Machine-learning estimates, not calculations

Within ML-estimated HSE, Hf on Ga's site next to Y on Ga's site in zinc-blende GaAs (F-43m) is found to have an Eb for neutral defects (> 0 is attractive) of 0.02 eV.
Within ML-estimated HSE, La on Hf's site next to a vacancy of Hf in monoclinic HfO2 (P21/c) is found to have an Eb for (La_Hf–V_Hf)^× from La_Hf′ + V_Hf^• (> 0 is attractive) of 1.34 eV.
The tungsten–hafnium complex (WAl–HfAl) in alpha-Al2O3 (R-3c) was studied in ML-predicted HSE, where its Eb for (Hf_Al–W_Al)^••• from Hf_Al^• + W_Al^•• (> 0 is attractive) equals -0.7 eV.
The oxygen–zinc complex (O_i–Zn_Ga) in β-Ga2O3 (C2/m) was studied in estimated HSE, where its Eb for (Zn_Ga–O_i)′′′ from Zn_Ga′ + O_i′′ (> 0 is attractive) equals -0.63 eV.
Within ML-HSE, S on N's site next to Ta on Ga's site in wurtzite GaN (P63mc) is found to have an Eb for (S_N–Ta_Ga)^• from S_N^• + Ta_Ga^× (> 0 is attractive) of 0.35 eV.
Within ML-predicted HSE, the nitrogen–manganese complex (N_i–Mn_i) in Ge is found to have an Eb for (Mn_i–N_i)^× from Mn_i^• + N_i′ (> 0 is attractive) of 1.85 eV.
Within surrogate HSE, the phosphorus–boron complex (PN–BSi) in β-Si3N4 is found to have an Eb for neutral defects (> 0 is attractive) of 1.98 eV.
The beryllium–scandium complex (Be_i–Sc_Si) in 4H-SiC was studied in estimated HSE, where its Eb for n-type limit, EF = Ec (> 0 is attractive) equals 0.54 eV.